Machine-learning estimates, not calculations

Compound; Functional; Remark; Work of separation [J/m²]
P6/mmm LaGa2(10-11)/C2/c LaNbO4(010) junction; ML-r2SCAN+rVV10; this method failed a lab check: work of separation; 0.8
Pm-3m HfRu(110)/P6/mmm ZrB2(10-11) junction; ML-r2SCAN+rVV10; -; 4.5
P-6m2 WN(0001)/P-3m1 SrMg2Sb2(0001) junction; ML-r2SCAN+rVV10; this method failed a lab check: work of separation; 2.3
Pnma Nb2C(201) on Pmc21 AlGaN2(010) [wurtzite (10-10)]; ML-r2SCAN+rVV10; this method failed a lab check: work of separation; 2.9
Pm-3m ZrRu(110)/Im-3m Ta(110) junction; ML-r2SCAN+rVV10; -; 5.3
Cu3Au(111) on a BaO-terminated BaZrO3(001) substrate; ML-r2SCAN+rVV10; this method failed a lab check: a work of adhesion's change between two substrates; 0.9
P4/nmm BiOCl(001)/I-4 Cu2ZnSnS4(001) junction; ML-r2SCAN+rVV10; -; 0.5
Pnma Ni3B(011) on Pnma Ni2Ge(001); ML-r2SCAN+rVV10; -; 5
Fm-3m Ca(100)/Fddd TiGe2(111) junction; ML-r2SCAN+rVV10; -; 2.2
P63/mmc WS2(0001) on Cmce KO(111); ML-r2SCAN+rVV10; -; 0.3
F-43m SiC(110)/R-3m Bi2GeTe4(0001) junction; ML-r2SCAN+rVV10; -; 0.7
Pnma HfSi(001)/F-43m YPtSb(110) junction; ML-r2SCAN+rVV10; this method failed a lab check: work of separation; 2.5